Learned estimates of DFT results for real and hypothetical materials (not first-principles results).

| crystal | symmetry | theory | result |
|---|---|---|---|
| Ca2VO4Cl | Pbcm | ML-r²SCAN | mh* 2.89 mₑ |
| SrY6ZrCON6 | P4/mmm | ML-r2SCAN+rVV10 | elastic shear modulus 123 GPa |